# Surrogate-model predictions for materials that may not exist

| Formula | Symmetry | Theory | Remark | Result |
|---|---|---|---|---|
| Pb(111) on YAlO3(100) (orthorhombic perovskite structure) | - | ML-r2SCAN+rVV10 | this method failed a lab check | interfacial cleavage energy 0.6 J/m² |
| Ni6ScO8(111) surface | Fm-3m, #225 | ML-r2SCAN | - | vacuum work function 4.5 eV |